Surrogate-model predictions

compound	space group	case	theory	remark	result
wurtzite GaN	-	interstitial F next to interstitial Ga	surrogate HSE06	-	pair binding energy at total charge +2 2.25 eV
4H-SiC	-	nearest-neighbour configuration of the Sn_Si substitutional defect and a vacancy left by a missing Si atom	ML-predicted HSE06	-	fixed-charge binding energy for Sn_Si(0) + v_Si(-4) → Sn_Si–v_Si(-4) 0.2 eV
monoclinic HfO2	-	Se at a site normally held by O and In at a site normally held by Hf on neighbouring sites	ML-predicted HSE06	shallow levels aren't counted	+5/+3 level relative to the VBM 0.94 eV
monoclinic ZrO2	P21/c	single H interstitial paired with Ba at a site normally held by Zr at nearest-neighbour distance	ML-HSE06	-	defect-pair binding energy for Ba_Zr(+1) + H_i(+1) → Ba_Zr–H_i(+2) 0.25 eV
theta-Al2O3	-	Cd-on-Al substitution next to an interstitial Ni atom	ML-estimated HSE06	-	fixed-charge binding energy (q = -1) 0.43 eV
bixbyite Y2O3	-	Hf substituting for Y next to a Mn interstitial	ML-HSE06	-	charge-conserving binding energy for Hf_Y(+1) + Mn_i(+1) → Hf_Y–Mn_i(+2) -0.03 eV
zinc-blende ZnS	-	copper replacing a zinc atom paired with nitrogen at a sulfur site	estimated HSE06	-	stabilization energy of the pair in Cu_Zn(-1) + N_S(-1) → Cu_Zn–N_S(-2) -0.51 eV
β-Ga2O3	-	Cd on Ga's site next to interstitial Ga	surrogate HSE06	-	binding energy when E_F lies at mid-gap 1.81 eV
fluorite CeO2	-	Cl at an interstitial site and a single Al atom replacing Ce on neighbouring sites	ML-predicted HSE06	shallow levels aren't counted	+1/0 charge-state transition energy above the VBM 1.12 eV
tungstenite (WS2)	P63/mmc	first-neighbour pair formed by Si occupying one W site and one Re atom in place of a host W atom	surrogate HSE06	-	binding energy of the pair in charge state -1 0.96 eV
α-quartz SiO2	P3221	Be on Si's site next to S on O's site	surrogate HSE06	shallow levels aren't counted	transition level for -1/-2 relative to the VBM 4.65 eV
wurtzite AlN	-	As_N-Na_Al complex	ML-estimated HSE06	shallow levels aren't counted	ε(+3/+2) − E_V 0.84 eV